# Estimates from a network trained on simulations

Al1 Au4 Ba1 (100) in C2/m by ML-RPBE -> DFT (RPBE) adsorption energy for O* -0.51 eV
Dy2VRh5B2 in P4/mbm, (301) surface by ML-PBEsol -> surface energy σ 2.16 J/m²